Values estimated by a neural network for possibly hypothetical materials (not calculations).

Compound & Space group & Theory & Remark & Result \\
\hline
AlSiS & Cmcm & ML-r2SCAN & - & bulk elastic modulus 30.5 GPa \\
amorphous Fe80B11Ta9 & - & ML-r2SCAN & a learned potential made the glass & formation energy 0.09 eV/atom \\